A fitted model's guesses for real and hypothetical materials

When tetragonal Nb2RuZn (P4/mmm) is calculated with ML-DFT-r2SCAN, the plasma frequency ω_p is 4.70 eV.

We ran ML-DFT-r2SCAN on orthorhombic Ca2GdCu3O7 (Pmmm) and found that its plasma frequency ω_p is 2.37 eV.

We ran ML-DFT-r2SCAN on orthorhombic Ba2Zn5In4Pt2Au14 (Cmmm) and found that its plasma frequency ω_p is 4.42 eV.

When trigonal SrYRh2As2 (P-3m1) is calculated with ML-DFT-r2SCAN, the plasma frequency ω_p is 4.53 eV.

We ran ML-DFT-r2SCAN on monoclinic Ta2MnOs (Cm) and found that its plasma frequency ω_p is 3.36 eV.

When tetragonal MgIn9Bi2 (P4/mmm) is calculated with ML-DFT-r2SCAN, the plasma frequency ω_p is 6.22 eV.

When monoclinic La3Y9Ga16Ni8 (C2/m) is calculated with ML-r2SCAN, from the Fermi surface, the directionally averaged Drude plasma energy is 2.28 eV.

When tetragonal Ta6ZnNi2W3 (P4/mmm) is calculated with ML-DFT-r2SCAN, the plasma frequency ω_p is 3.46 eV.

When cubic Ca2InTiO6 (Fm-3m) is calculated with ML-DFT-r2SCAN, the plasma frequency ω_p is 1.98 eV.

We ran ML-DFT-r2SCAN on monoclinic Cu2Tc3Ag8Pd3O16 (C2/m) and found that its plasma frequency ω_p is 1.06 eV.

We ran ML-DFT-r2SCAN on monoclinic LaYIn4 (P2_1/m) and found that its plasma frequency ω_p is 3.22 eV.

We ran ML-DFT-r2SCAN on tetragonal LaAlSn2 (P4/mmm) and found that its plasma frequency ω_p is 6.24 eV.